Estimated by a model fitted to DFT

With estimated HSE06, we obtain for Sr_{Si}-Ge_{Si} in quartz (SiO2) [P3_221, #154] a pairing energy for Fermi energy at the valence band edge (energy released on pairing) of 0.29 eV. With surrogate HSE06, we obtain for Hf on Si's site next to S on Si's site in diamond cubic Si [Fd-3m] a pairing energy for Fermi energy at the valence band edge (energy released on pairing) of 0.76 eV. Calculations on Nb on La's site next to Zr on La's site in hexagonal La2O3 [P-3m1] with estimated HSE06 yield a pairing energy for (Nb_{La}-Zr_{La})⁻² from Nb_{La}⁻¹ + Zr_{La}⁻¹ (energy released on pairing) of 0.37 eV. With ML-predicted HSE06, we obtain for Mg_{C}-Cl_{C} in 4H-SiC [P6_3mc, #186] a pairing energy for neutral defects (energy released on pairing) of 3.57 eV. Calculations on C on Se's site next to Cl on Se's site in 2H-WSe2 [P63/mmc] with ML-HSE06 yield a pairing energy for neutral defects (energy released on pairing) of 1.4 eV. With ML-estimated HSE06, we obtain for a vacancy of As next to interstitial Cl in zinc-blende GaAs [F-43m] a pairing energy for Fermi energy at mid-gap (energy released on pairing) of 2.06 eV. Calculations on As on Si's site next to Ge on Si's site in beta-Si3N4 [P63/m] with ML-predicted HSE06 yield a pairing energy for neutral defects (energy released on pairing) of 0.04 eV. With surrogate HSE06, we obtain for P on O's site next to Zn on Al's site in α-Al2O3 [R-3c] a pairing energy for (P_{O}-Zn_{Al})⁻² from P_{O}⁻¹ + Zn_{Al}⁻¹ (energy released on pairing) of -0.22 eV. Calculations on N_{O}-Cd_{In} in bixbyite In2O3 with ML-HSE06 yield a pairing energy for neutral defects (energy released on pairing) of 1.46 eV. With surrogate HSE06, we obtain for Cu on Ge's site next to P on Ge's site in zinc-blende SiGe [F-43m] (an ordered alloy) a pairing energy for Fermi energy at the valence band edge (energy released on pairing) of 0.35 eV. Calculations on Li_{i}-Sb_{Zn} in zincite (ZnO) with ML-predicted HSE06 yield a pairing energy for Fermi energy at mid-gap (energy released on pairing) of -1.18 eV. With ML-predicted HSE06, we obtain for K_{i}-Ga_{P} in zinc-blende InP [F-43m, #216] a pairing energy for (Ga_{P}-K_{i})⁰ from Ga_{P}⁻¹ + K_{i}⁺¹ (energy released on pairing) of 0.51 eV.